# Properties predicted by machine learning for possibly hypothetical materials

Calculations on NbTaTiO₄N₂ [P1̄] with ML-r2SCAN+rVV10 yield an E_form of -2.53 eV per atom.

With ML-HSE06 + spin-orbit coupling, we obtain for GaAs0.375Sb0.625/Hg0.5Mg0.5S0.875Se0.125 on GaAs(001) (remark: this method failed a lab check) a valence band offset (GaAs₀.₃₇₅Sb₀.₆₂₅ relative to Hg₀.₅Mg₀.₅S₀.₈₇₅Se₀.₁₂₅) of 1.88 eV.

Calculations on amorphous Si₀.₅₇Ti₀.₄₃O₀.₈N₀.₈ with ML-r2SCAN with HSE06's shift (remark: a learned potential made the glass; this method failed a lab check) yield an estimated Tauc gap of 3.33 eV.

With ML-r2SCAN, we obtain for La12ZrNiAs9Se [P-3m1] a Drude plasma energy ħΩ_p of 1.91 eV.

With ML-HSE06, we obtain for an aluminum-on-tin substitution in ordered BeSn₀.₅Si₀.₅As₂ [I4̄] (remark: further charges may be stable) a (0/-) level relative to the valence band maximum of 0.03 eV.

Calculations on amorphous As4Hf41S55 with ML-r2SCAN with HSE06's shift (remark: a learned potential made the glass; this method failed a lab check) yield an estimated Tauc gap of 2.87 eV.

Calculations on PbMgCaO₄ [P2₁] with ML-r2SCAN yield an E_form of -2.21 eV per atom.

Calculations on R-3m PtTe(0001) on R3m InSe(0001), fit 2 with ML-r2SCAN+rVV10 with HSE06 band edges (remark: this method failed a lab check) yield an n-type Schottky barrier of 0.20 eV.

Calculations on the ordered Sr₀.₇₅Ca₀.₂₅NiO₂ (112̄0) surface [P6₃mc] with ML-r2SCAN+U yield an E_vac − E_VBM of 3.39 eV.

With ML-r2SCAN, we obtain for Ti4C2O [C2/m] a bulk modulus K of 201 GPa.

With ML-r2SCAN+rVV10, we obtain for Be(0001)/rutile-type TiO₂(110) (remark: this method failed a lab check) a work of separation W_sep of 1.31 J/m2.

Calculations on S on Be's site in BeSO4 [I-4] (in the growth that favours it most) with ML-r2SCAN with HSE06 band edges (remark: further charges may be stable) yield a formation energy with the Fermi level at midgap of 2.74 eV.